Estimates, from a fitted model

For each compound: ML-estimated bulk modulus [GPa]; ML-estimated Debye temperature θ_D [kelvins]
Sc$_3$TaFe$_8$ = 150, 420
orthorhombic Ni$_2$W (No. 71) = 254, 420
Mn2As3O6Cl (P2/c) = 46.7, 300
Ba3MoNb0.95P0.05O8.5 = 66, 320
I$_2$O$_7$ = 28.2, 270
Ba(GaSi)$_2$ = 59, 330
Fe$_{0.85}$Ni$_{0.15}$ = 146, 430
Si$_{0.98}$Ge$_{0.02}$O$_2$ = 41.4, 580